monoclinic In₂MoO₄(TeO₃)₂ [P2₁/c, monoclinic], H at an interstitial site (Hᵢ), in the growth that favours it most / ML-r2SCAN+rVV10 with HSE06 band edges (remark: further charges may be stable) / formation energy in the -1 charge state with the Fermi level at the valence band maximum 5.0 eV
triclinic samarium aluminate [P1̄, triclinic] / ML-r2SCAN+U / phonon cutoff frequency 886 cm⁻¹
orthorhombic SbSAt [Pnma, orthorhombic] / ML-r2SCAN+rVV10 shifted to the HSE06 gap / direct absorption edge (α = 1 μm⁻¹) 1.9 eV
YPd5As2 [Immm] / ML-DFT (r2SCAN) / ε_2 at 3 eV excluding the intraband (Drude) term 10
Zr2MnInNiIrRh [P4/mmm] / ML-DFT (r2SCAN) / reflectivity at 450 nm 50 %
hexagonal Nb₂PtGa₃ [P6₃/mmc, hexagonal] / ML-DFT (r2SCAN) / calculated density 11 g/cm^3
tetragonal LaLuSb [I4/mmm, tetragonal] / ML-DFT-PBEsol / electronic density of states at the Fermi level N(E_F) 1.1 per eV per atom
tetragonal TaAuIn₂ [I4/mmm, tetragonal] / ML-DFT (r2SCAN) / density of states at the Fermi energy 0.39 per eV per atom